Rough figures, taken from calculations and perturbed at random.

Using approximate HSE06 + SOC, we find that the electron Schottky barrier shift Δφ_Bn for Sb for Si in the film (site 1, with 2 Ti and 2 Si as neighbours) at a contact of amorphous Ti0.50Si0.50 on Si, wide sample 9 is about -0.06 eV.
The approximate hybrid DFT (HSE06) functional places the pair binding energy for neutral pair from neutral constituents (positive = bound) for a complex of substitutional nitrogen on the selenium site and a zinc vacancy (N_Se–V_Zn) in zinc-blende ZnSe (F4̄3m) (remark: the host may rearrange around N_Se–v_Zn(0); N_Se–v_Zn can rearrange into a lower defect) at 0.68 eV.
For a complex of substitutional zirconium on the hafnium site and the oxygen self-interstitial (Zr_Hf–Oᵢ) in baddeleyite-type HfO₂, approximate hybrid DFT (HSE06) gives the pair binding energy for Zr_Hf[0] + Oᵢ[2−] ⇌ (Zr_Hf-Oᵢ)[2−] (positive = bound) as about -0.3 eV.
Within approximate r2SCAN+rVV10 with HSE06 band edges, the E_c(film) - E_c(substrate) for monoclinic Ta₂O₅(100) grown on hexagonal BaNiO₃(101̄0) comes to about 1.3 eV.
